Every entry in this file is a machine-learned estimate of what the listed functional would return, not a calculated or measured result. Some random noise has been added.

With ML-predicted HSE06, the pair binding energy (energy of the isolated neutral defects minus that of the neutral pair) for a complex of Ca substituting for Ti and Ru occupying one Ti site at nearest-neighbour separation in anatase TiO2 is about 0.8 eV.
Based on ML-predicted HSE06, the pair binding energy (energy of the isolated neutral defects minus that of the neutral pair) for the Hf-on-Ge substitution adjacent to an interstitial O atom in germanium is estimated at 2.1 eV.
Next is Pd(111) in contact with RuO2(100) (rutile structure) across an interface containing C at an areal density of 14.4 nm^-2 (remark: not checked against measurements), where ML-predicted r2SCAN puts the relaxed interfacial work of separation at 1.8 J/m2.
For the Se monovacancy as a nearest neighbour of an interstitial Ta atom in ZnSe (F-43m), ML-predicted HSE06 gives the association energy (energy released on pairing, with all species neutral) as about 2.95 eV.
The ML-predicted HSE06 number for the binding energy of a complex of one Cd atom in place of a host Ge atom and substitutional H on the Ge site at nearest-neighbour separation in SiGe, ordered as zinc blende (the real alloy is random) (remark: all defects neutral) is 1.8 eV.
Method: ML-predicted HSE06; property: defect-defect binding energy; structure: Sc at an interstitial site paired with the Li interstitial at nearest-neighbour distance in BN (F-43m) (remark: all defects neutral); value: 2.0 eV.
Our ML-predicted r2SCAN estimate of the bulk-to-interface transfer energy (dopant energy at the best interface site minus that in the semiconductor) for Zn occupying one Si site at the interface of Gd5Si3 on Si(111) (remark: an idealized interface) is -1.9 eV.
